Surrogate-model predictions

surrogate r2SCAN+rVV10 predicts that a D03 Fe$_{3}$Al(100)/cubic YP(100) junction has an interfacial work of separation of 2.6 J/m². surrogate r2SCAN+rVV10 predicts that a monoclinic NbSb$_{2}$(10$\bar{1}$)/orthorhombic BaCl$_{2}$(100) junction (remark: this method failed a lab check: work of separation) has an interfacial work of separation of 0.3 J/m². surrogate r2SCAN+rVV10 predicts that an orthorhombic V$_{6}$Si$_{5}$(011)/rhombohedral TlBiS$_{2}$(01$\bar{1}$2) junction (remark: this method failed a lab check: work of separation) has an interfacial work of separation of 1.7 J/m². surrogate r2SCAN+rVV10 gives a hexagonal Ta$_{2}$GaC(0001)/hexagonal CdS(0001)A junction (remark: this method failed a lab check: work of separation) an interfacial work of separation of 2.8 J/m². surrogate r2SCAN+rVV10 gives a zinc-blende ZnTe(100)/orthorhombic SrN$_{6}$(001) junction an interfacial work of separation of 0.4 J/m². surrogate r2SCAN+rVV10 gives a bcc V(100)/monoclinic TaSe$_{3}$(001) junction an interfacial work of separation of 2.9 J/m². surrogate r2SCAN+rVV10 gives P63/mmc Ti2AlN(0001) on P-3m1 MgO2H2(0001) (remark: this method failed a lab check: work of separation) an interfacial work of separation of 0.6 J/m². surrogate r2SCAN+rVV10 gives an orthorhombic Mo$_{2}$C(101)/cubic PbS(111) junction (remark: this method failed a lab check: work of separation) an interfacial work of separation of 2.2 J/m².